compound  symmetry  system  method  result
V3Ga3GeN6  I4/mmm  -  ML-r²SCAN  formation energy -0.6 eV/atom
MnGe53  F-43m  (111) face  ML-RPBE  adsorption energy of N by RPBE 0.8 eV